## Rb$_3$Co$_2$F$_7$ (C2)
ML-r2SCAN+U results
elastic anisotropy (universal index): 0.222

## TiB$_4$O$_2$P$_4$ (P$\bar{1}$), neutral vacant P site
ML-DFT-r2SCAN results
change in net magnetic moment per vacancy: 0.285 μ_B

## SrAg$_2$Se$_2$ (P$\bar{3}$m1)
ML-DFT-r2SCAN results
electron DOS mass m$_{de}$: 0.142 m0

## K$_3$Cu$_3$As$_2$ (R$\bar{3}$m)
ML-r2SCAN+rVV10 results
vibrational Helmholtz free energy at 200 K: -10.6 meV per atom

## MnBeCr5Ga6Cu (I-4m2)
ML-DFT-r2SCAN results
spin polarization at E$_F$: -4 %

## Sm$_3$Si$_2$O$_7$I$_3$ (P2$_1$)
ML-DFT-r2SCAN results
vibrational Helmholtz free energy at 50 K: 63.5 meV per atom

## Cu2HgSiAu2S2 (Fmm2)
ML-DFT-r2SCAN results
largest squared electromechanical coupling factor for thickness-shear vibration: 5.3 %

## Pd$_{14}$AlSn (P4/mmm)
ML-DFT-r2SCAN results
ρ$_0$ × λ: 10.6 ×10⁻¹⁶ Ω m²